Estimates, from a fitted model

# ML-estimated elastic constant C44 [gigapascals]; ML-estimated room-temperature thermal conductivity [W/mK]
Mg3MnTe4 = 14.9, 2.95
GdNb2N2O = 97, 13.4
YCu0.75Ni0.25 intermetallic (Pm-3m, No. 221) = 32.1, 27.3
barium sodium fluoride BaNaF3 (Pm-3m, No. 221) = 29.5, 2.71
bismuth sulfide BiS (Fm-3m, No. 225) = 16.7, 1.28
lanthanum beryllium copper oxide La2Be0.04Cu0.96O4 = 58, 3.75
Ti4N2O5 = 100, 4.54
Fe0.9977Au0.0023 intermetallic = 119, 85